Estimates, from a fitted model

compound | ML-estimated band-gap energy [electron volts]
Cs<sub>2</sub>SnCl<sub>5.72</sub>Br<sub>0.28</sub>: 4.4
MoSe<sub>0.23</sub>S<sub>1.77</sub> [P6<sub>3</sub>/mmc]: 1.8
Tl<sub>2</sub>CdSiSe<sub>4</sub> [I-42m]: 1.7
Mg<sub>2</sub>AgCr<sub>0.06</sub>In<sub>0.94</sub>S<sub>4</sub>: 2.6
Cd<sub>3</sub>As<sub>1.37</sub>P<sub>0.63</sub>: 0.19
CaAs<sub>2</sub>Te<sub>2</sub>: 0.9
NaYb(AsS<sub>3</sub>)<sub>2</sub>: 1.7
Pr<sub>6</sub>Dy<sub>2</sub>Te<sub>3</sub>O<sub>21</sub>: 3.9
LiK2Sb: 1.3
Mn0.31Zn0.69GeN2: 2.8
Mg0.8Be0.2Se: 4.2
CoPt<sub>0.4</sub>Sb<sub>0.6</sub>F<sub>6</sub>: 2.6
Cs<sub>0.7</sub>Rb<sub>0.3</sub>InS<sub>2</sub>: 3.3
AlSb<sub>0.27</sub>As<sub>0.73</sub>: 1.7
B<sub>3</sub>Pb<sub>10</sub>S<sub>13</sub>Cl<sub>3</sub>: 2.2
In<sub>2</sub>SiTe<sub>3</sub>: 0.71
Ba<sub>2</sub>InReO<sub>6</sub>: 0.77
BiAsSe<sub>3</sub>: 0.9
Na<sub>3</sub>SrMnN<sub>3</sub> [R-3]: 0.9
Ba<sub>2</sub>SnO<sub>2</sub>S<sub>2</sub>: 2.8
EuCoSe<sub>2</sub>ClO<sub>6</sub>: 2.8
KB<sub>3</sub>V<sub>2</sub>S<sub>10</sub> [I4<sub>1</sub>/a]: 1.6
ZnS<sub>0.63</sub>Te<sub>0.37</sub>: 2.7
Ga<sub>2</sub>H<sub>8</sub>AuS<sub>2</sub>N<sub>4</sub>Br: 2.7